Pd2IrTe2 (space group Ibam) / ML-DFT-r2SCAN / plasma frequency: 3.45 eV
Ca3ZnSc3S8 (space group R-3m) / ML-DFT-r2SCAN / plasma frequency: 2.38 eV
HfScZnAu (space group R-3) / ML-DFT-r2SCAN / plasma frequency: 2.94 eV
VW4Mn5 (space group P4/mmm) / ML-DFT-r2SCAN / plasma frequency: 4.18 eV